Estimated by a model fitted to DFT

Formula, Symmetry, Case, Method, Binding energy E_b for F_{O}^+1 + Nb_{Hf}^-1 -> (F_{O}–Nb_{Hf})^0 (positive means attraction) [eV]
monoclinic HfO2, P21/c, F on O's site next to Nb on Hf's site, ML-HSE06 hybrid DFT, 0.44